{"formula": "P4/nmm TaMoN(001) on R-3 CaPtF6(01-12)", "xc": "ML-r2SCAN+rVV10 with HSE06 band edges", "remark": "this method failed a lab check", "electron Schottky barrier [eV]": 1.3}